Every entry in this file is a machine-learned estimate of what the listed functional would return, not a calculated or measured result. Some random noise has been added.

The estimated DFT (r2SCAN) interface segregation energy for one Cl atom in an interstitial position at the interface between Hf$_{3}$Ge$_{2}$ and Si (001) (remark: an idealized interface) is about -3.62 eV.
In the case of Ga occupying one Si site placed at the Hf$_{3}$Ge$_{2}$ (U3Si2 type)-on-Si (001) interface (remark: an idealized interface), the segregation energy (negative when the best interface site is more stable than a site inside the semiconductor) from estimated DFT (r2SCAN) is -1.20 eV.
Using estimated DFT (r2SCAN), we find that the segregation energy (dopant energy at the best interface site minus that inside the semiconductor) for substitutional Mg on the Si site at the interface of SiGe (110) with an overlayer of V$_{3}$Si (remark: an idealized interface) is about -1.41 eV.
Here the segregation energy per dopant atom for one Sn atom in place of a host Si atom at the junction of Ti$_{3}$Ir and Si (110) (remark: an idealized interface) is given by estimated DFT (r2SCAN) as -0.17 eV.
Next is the GdSi/Si (110) interface with the Te-on-Si substitution (remark: an idealized interface), where estimated DFT (r2SCAN) puts the best-site segregation energy at -3.4 eV.
In the estimated DFT (r2SCAN) description of interstitial C at the interface that Ge (110) forms with RhSi (remark: an idealized interface), the interface segregation energy (lowest-energy interface site minus semiconductor bulk site) is -1.9 eV.
In estimated DFT (r2SCAN), the interface segregation energy associated with one Zr atom in an interstitial position at the boundary between SiGe (110) and a film of Ir$_{2}$Si (remark: an idealized interface) is -2.36 eV.
